Values estimated by a neural network (not calculations):

Calculations on Nb33Si9P4C2 (space group P3m1, no. 156) with ML-r2SCAN meta-GGA yield a magnetic moment of 0.000 μB per atom.
With ML-r2SCAN meta-GGA, we obtain for Ca3Rh4Ge4 (space group I4/mmm, no. 139) a magnetic moment of 0.000 μB per atom.
Calculations on K3Al2BiTe6 (space group Pbcm, no. 57) with ML-r2SCAN meta-GGA yield a magnetic moment of 0.000 μB per atom.
With ML-r2SCAN meta-GGA, we obtain for Ti6ZnGe5 (space group Cmmm, no. 65) a magnetic moment of 0.000 μB per atom.